# Output of a DFT surrogate for materials that may not exist

Q: What does ML-r2SCAN+rVV10 give for glassy Bi$_{0.73}$Nb$_{0.27}$O$_{x}$ (remark: a learned potential made the glass)?
A: The bond length (mean) is 2.219 angstrom.

Q: What does ML-r2SCAN+rVV10 give for glassy Sr$_{0.61}$La$_{0.21}$Hf$_{0.16}$Si$_{0.02}$O$_{x}$ (remark: a learned potential made the glass)?
A: The bond length (mean) is 2.431 angstrom.

Task: estimate the ML-r2SCAN+rVV10 result for glassy Sn$_{0.48}$In$_{0.21}$Se$_{0.18}$Te$_{0.13}$ (remark: a learned potential made the glass).
Answer: bond length (mean) 2.829 angstrom

Task: estimate the ML-r2SCAN+rVV10 result for amorphous Fe65Lu35 oxide (remark: a learned potential made the glass).
Answer: bond length (mean) 2.133 angstrom

Q: What does ML-r2SCAN+rVV10 give for glassy Te$_{0.41}$S$_{0.36}$Ge$_{0.23}$ (remark: a learned potential made the glass)?
A: The bond length (mean) is 2.449 angstrom.

Task: estimate the ML-r2SCAN+rVV10 result for glassy Se$_{0.74}$As$_{0.26}$ (remark: a learned potential made the glass).
Answer: bond length (mean) 2.406 angstrom

Q: What does ML-r2SCAN+rVV10 give for glassy Zr$_{0.57}$Ti$_{0.22}$P$_{0.21}$O$_{x}$ (remark: a learned potential made the glass)?
A: The bond length (mean) is 2.007 angstrom.

Task: estimate the ML-r2SCAN+rVV10 result for glassy Se$_{0.47}$Te$_{0.4}$Zr$_{0.13}$ (remark: a learned potential made the glass).
Answer: bond length (mean) 2.619 angstrom

Task: estimate the ML-r2SCAN+rVV10 result for glassy Si$_{0.57}$Al$_{0.22}$B$_{0.21}$O$_{x}$ (remark: a learned potential made the glass).
Answer: bond length (mean) 1.607 angstrom

Task: estimate the ML-r2SCAN meta-GGA result for amorphous Ni79Al21 (remark: a learned potential made the glass).
Answer: bond length (mean) 2.501 angstrom

Q: What does ML-r2SCAN+rVV10 give for glassy Se$_{0.53}$Te$_{0.21}$Si$_{0.15}$As$_{0.11}$ (remark: a learned potential made the glass)?
A: The bond length (mean) is 2.423 angstrom.

Task: estimate the ML-r2SCAN+rVV10 result for glassy Ti$_{0.73}$Ge$_{0.17}$Se$_{0.1}$ (remark: a learned potential made the glass).
Answer: bond length (mean) 2.797 angstrom